Q: What does ML-HSE06 give for the (001) surface of KSrAsO4 [Pnma] (from the bulk band edges)?
A: The valence band maximum below the vacuum level is 6.09 eV.

Task: estimate the ML-r2SCAN+U result for the (11-1) surface of LiMnGe2O6 [C2/c] (from the bulk band edges).
Answer: valence band maximum below the vacuum level 6.87 eV

Task: estimate the ML-r2SCAN result for the (001) surface of NaIn2AsSe2 [I-4m2] (from the bulk band edges).
Answer: valence band maximum below the vacuum level 3.56 eV

Q: What does ML-r2SCAN give for a (1 1 0) slab of Na<sub>5</sub>In<sub>2</sub>SbTe<sub>4</sub>S<sub>4</sub> [P2] (from the bulk band edges)?
A: The valence band maximum below the vacuum level is 5.19 eV.

Q: What does ML-r2SCAN+U give for a (3 1 1) slab of CuMg<sub>14</sub>ZnO<sub>16</sub> [Cmmm] (from the bulk band edges)?
A: The valence band maximum below the vacuum level is 4.16 eV.

Q: What does ML-HSE06 give for a (1 0 0) slab of TaCoSi [F-43m] (from the bulk band edges)?
A: The valence band maximum below the vacuum level is 4.96 eV.

Q: What does ML-HSE06 give for the (001) surface of FeNbO4 [C2/m] (from the bulk band edges)?
A: The valence band maximum below the vacuum level is 7.67 eV.

Q: What does ML-HSE06 give for a (0 0 1) slab of C<sub>4</sub>H<sub>4</sub>BrCsI<sub>2</sub>O<sub>3</sub> [P2<sub>1</sub>/c] (from the bulk band edges)?
A: The valence band maximum below the vacuum level is 6.17 eV.

Task: estimate the ML-HSE06 result for a (1 0 1) slab of Cu(SeCN)<sub>2</sub> [P-1] (from the bulk band edges).
Answer: valence band maximum below the vacuum level 6.73 eV

Q: What does ML-HSE06 give for the (10-2) surface of CrAs3S6 [P21/m] (from the bulk band edges)?
A: The valence band maximum below the vacuum level is 5.60 eV.

Task: estimate the ML-r2SCAN result for a (1 0 0) slab of KAg<sub>2</sub>GaF<sub>6</sub> [P4/n] (from the bulk band edges).
Answer: valence band maximum below the vacuum level 6.36 eV

Q: What does ML-r2SCAN+rVV10 give for the (001) surface of LiRaCl3 [Pm] (from the bulk band edges)?
A: The valence band maximum below the vacuum level is 6.99 eV.

Q: What does ML-r2SCAN+U give for the (100) surface of MgRh2S4 [Fd-3m] (from the bulk band edges)?
A: The valence band maximum below the vacuum level is 5.78 eV.

Task: estimate the ML-HSE06 result for a (1 1 0) slab of La<sub>2</sub>Sb<sub>2</sub>O<sub>7</sub>Cl<sub>2</sub> [C2/m] (from the bulk band edges).
Answer: valence band maximum below the vacuum level 8.20 eV

Q: What does ML-HSE06 give for a (1 0 0) slab of SrSn<sub>2</sub>O<sub>5</sub> [Pbam] (from the bulk band edges)?
A: The valence band maximum below the vacuum level is 7.34 eV.

Task: estimate the ML-r2SCAN result for a (11-20) slab of SrRuH<sub>8</sub> [P6<sub>3</sub>cm] (from the bulk band edges).
Answer: valence band maximum below the vacuum level 6.00 eV

Task: estimate the ML-HSE06 result for a (0001) slab of Si<sub>4</sub>Te<sub>3</sub>SeO<sub>20</sub> [P3] (from the bulk band edges).
Answer: valence band maximum below the vacuum level 9.85 eV

Q: What does ML-r2SCAN give for the (10-10) surface of TlOsO3 [P-31c] (from the bulk band edges)?
A: The valence band maximum below the vacuum level is 4.86 eV.

Task: estimate the ML-HSE06 result for a (0 1 0) slab of ZnMgSi<sub>2</sub>O<sub>6</sub> [C2/c] (from the bulk band edges).
Answer: valence band maximum below the vacuum level 8.53 eV

Task: estimate the ML-r2SCAN+rVV10 result for the (001) surface of Ba3Co2Se6 [C2/c] (from the bulk band edges).
Answer: valence band maximum below the vacuum level 4.39 eV

Q: What does ML-r2SCAN+rVV10 give for a (10-12) slab of BaMg<sub>2</sub>As<sub>2</sub> [P-3m1] (from the bulk band edges)?
A: The valence band maximum below the vacuum level is 3.96 eV.

Q: What does ML-r2SCAN+U give for the (001) surface of Co2Ta2O7 [C2/m] (from the bulk band edges)?
A: The valence band maximum below the vacuum level is 6.68 eV.

Q: What does ML-HSE06 give for the (001) surface of Fe2(OH)3Cl [C2/m] (from the bulk band edges)?
A: The valence band maximum below the vacuum level is 4.87 eV.

Q: What does ML-r2SCAN give for a (0 0 1) slab of Ba<sub>2</sub>Mg<sub>4</sub>Ge<sub>2</sub>O<sub>9</sub> [P-1] (from the bulk band edges)?
A: The valence band maximum below the vacuum level is 4.37 eV.

Q: What does ML-r2SCAN give for a (1 0 0) slab of gallium phosphide (GaP) [F-43m] (from the bulk band edges)?
A: The valence band maximum below the vacuum level is 5.07 eV.

Task: estimate the ML-HSE06 result for a (1 0 0) slab of bismuth arsenate (BiAsO<sub>4</sub>) [I4<sub>1</sub>/amd] (from the bulk band edges).
Answer: valence band maximum below the vacuum level 8.53 eV

Q: What does ML-r2SCAN+rVV10 give for a (1 0 -2) slab of Ba<sub>3</sub>Sr<sub>3</sub>Y<sub>3</sub>HfAg<sub>3</sub>Se<sub>14</sub> [P2<sub>1</sub>/c] (from the bulk band edges)?
A: The valence band maximum below the vacuum level is 4.76 eV.

Q: What does ML-HSE06 give for a (0001) slab of Ca<sub>3</sub>Cd<sub>2</sub>Cu<sub>2</sub>As<sub>4</sub> [P-3m1] (from the bulk band edges)?
A: The valence band maximum below the vacuum level is 3.39 eV.

Q: What does ML-HSE06 give for a (10-14) slab of Rb<sub>4</sub>ZnSb<sub>2</sub> [R-3m] (from the bulk band edges)?
A: The valence band maximum below the vacuum level is 2.91 eV.

Q: What does ML-r2SCAN give for a (11-20) slab of Y<sub>3</sub>MnFeS<sub>7</sub> [P6<sub>3</sub>] (from the bulk band edges)?
A: The valence band maximum below the vacuum level is 4.24 eV.

Q: What does ML-r2SCAN give for the (010) surface of K2Cu(H2P2O7)2·2H2O [P-1] (from the bulk band edges)?
A: The valence band maximum below the vacuum level is 6.34 eV.